Rough figures, taken from calculations and perturbed at random.

The ΔE_seg (Al0.5Ga0.5As bulk → interface) for Sb_As at the Al0.5Ga0.5As/GaAs(001) interface (0.78×10¹⁴ atoms/cm²), according to approximate r²SCAN, is about -0.15 eV.
Evaluating the change in band lineup (Al0.25Ga0.75As minus GaAs) for Cl_i at the Al0.25Ga0.75As/GaAs(001) heterointerface (1.56×10¹⁴ atoms/cm²) with approximate r²SCAN gives 0.03 eV.
For the Φ_Bn of Co(0001) deposited on β-silicon nitride-type Si3N4(0001), approximate r²SCAN+rVV10 with HSE06 band edges yields 3.77 eV.
With exchange and correlation described by approximate r²SCAN, the E_seg,min for a solid solution of titanium in tantalum at a temperature of 900 K is -0.4 eV.
For reference, the approximate HSE06 energy of the highest saddle point for an impurity jump for migration of the S_O–V_O pair in In2O3 (Ia-3, bixbyite, +2 charge state) is 2.25 eV.
As for the In0.25Ga0.75N-on-GaN(0001) heterointerface, the CBM of In0.25Ga0.75N relative to GaN with approximate r²SCAN comes out at -0.65 eV.
With exchange and correlation described by approximate r²SCAN, the relative energy of the most stable configuration found at 3.53 Å separation (q = -2, closest pair set to zero) for Ga on Si's site next to N on O's site in α-quartz SiO2 (P3221) is -0.5 eV.
In approximate HSE06 + SOC, the VBM of the first layer relative to the second layer associated with the junction between InAsSb (Sb content 31.25%) and AlGaSb (Al content 56.25%), (001) orientation, at the in-plane lattice constant of InAs0.6875Sb0.3125 (remark: a layer has next to no gap) is about 0.05 eV.
Within the approximate r²SCAN approximation, the barrier to long-range migration in three dimensions for K_i migration in GaAs (F-43m, zinc-blende, +1 charge state) takes the value 1.49 eV.
For Cr_i migration in MgO (Fm-3m, rock-salt, +1 charge state, unpaired electrons: 5), we find the approximate r²SCAN barrier to long-range migration in three dimensions to be 0.3 eV.
The approximate r²SCAN+rVV10 with HSE06 band edges functional places the CBM of the film relative to the substrate for Pm-3m BaSnO3(110) on R-3m BaGeF6(01-12) at -2.3 eV.
Based on approximate r²SCAN, the ΔE_m ([0 1 0] direction) for S migration by the vacancy mechanism in InGaAs2 (P-4m2, ordered zinc-blende, on As's site, paired with a vacancy of As, charge +2) (remark: The search reached its limit of time before it had tried every likely hop, so a lower path is likelier than usual; The guest and the vacancy have formal charges of one sign, so they may repel, and be kept together only by the definition) is estimated at 2.43 eV.
The predicted ΔE_seg (Si0.5Ge0.5 bulk → interface) for Al in place of Ge or Si at the interface of Si0.5Ge0.5 on Si(001) (0.84×10¹⁴ per cm²) (remark: the alloy is an ordered stand-in), using approximate r²SCAN, is 0.08 eV.
The barrier to long-range migration in three dimensions for He migration by the interstitial mechanism in ZnSe (F-43m, zinc-blende, charge 0), according to approximate HSE06, is 0.86 eV.
